About these data: all values are estimated by a machine-learned model of the named method and are neither calculated nor measured. Some random noise has been added.

Method: estimated HSE06; property: binding energy (cost of moving the two defects far apart, all species neutral); structure: the nearest-neighbour configuration of O at an interstitial site and interstitial N in WSe2 (P63/mmc); value: 0.3 eV.
As for the Au(111)/Nb2O5(111) (B-type pentoxide structure) boundary decorated with H at a dose of 5.0e14 cm^-2 (remark: not checked against measurements), the impurity-modified work of separation with estimated r2SCAN comes out at about 0.1 J/m2.
Entry for a pair of adjacent defects in zinc-blende AlAs comprising H at a site normally held by As and one B atom in an interstitial position: estimated HSE06 pair stabilization energy (energy saved by combining two neutral defects into a neutral complex) = 4.6 eV.
What does estimated HSE06 give for the incremental binding energy (separate cluster and interstitial minus the combined complex, all neutral) of Ru at an interstitial site attached to a dopant-vacancy complex of composition S3V in Ge (Fd-3m)? 1.8 eV.
Applied to amorphous Y0.8Sr0.2O1.4 on Si(001) with the Pt interstitial at the interface (remark: an idealized interface; a learned potential made the glass), estimated r2SCAN gives the interface segregation energy (lowest-energy interface site minus semiconductor bulk site) as -0.1 eV.
For the Zn2Be2V cluster in germanium (remark: all defects neutral), the estimated HSE06 cumulative binding energy is 3.0 eV.
In estimated HSE06, the defect-defect binding energy associated with the first-neighbour pair formed by the F-on-S substitution and a single Li atom replacing Mo in bulk 2H-MoS2 (remark: all defects neutral) is 1.8 eV.
Estimated HSE06 | the 1NN complex of the Sc_Ge substitutional defect with Al at a site normally held by Si in SiGe, ordered as zinc blende (the real alloy is random) | pair dissociation energy (energy needed to split the neutral pair into isolated neutral defects) | 0.7 eV
The table lists the estimated r2SCAN relaxed work of separation (cost per unit area of detaching the film, with the impurity on the more favourable face) for the interface between CoAl(110) and Ta-ended tungsten carbide-type TaN(10-11) containing Cl impurities at 1.2e15 cm⁻² (remark: not checked against measurements) as 1.1 J/m2.
Modelling the interface between TiN(001) and rhombohedral trifluoride-type AlF3(01-12) containing S at a coverage of 0.20 ML (remark: not checked against measurements) with estimated r2SCAN, one finds that the separation energy per unit area (after relaxation, impurity kept on the side that minimizes the energy) is about 0.5 J/m².
Estimated HSE06 interstitial detachment energy (cost of moving the added interstitial far from the cluster, all species neutral) for the Cl_i defect bound to a single Mg4V defect in Ge (Fd-3m): 5.81 eV.
Question: For Mg occupying one Zn site with Cu occupying one Zn site as its nearest neighbour in zinc-blende ZnSe, what is the pair stabilization energy (energy saved by combining two neutral defects into a neutral complex) in estimated HSE06? Answer: 0.5 eV.
